# Output of a DFT surrogate for materials that may not exist (not calculations)

With ML-r²SCAN, we obtain for silver dissolved at low concentration in Pt a heat of solution ΔH_sol from the pure element of 0.06 eV. Calculations on Pbcn CaNb2O6(010) with a P3121 BiPO4(0001) overlayer with ML-r2SCAN+rVV10 with HSE06 band edges yield a ΔEv (film relative to the substrate) of 0.48 eV.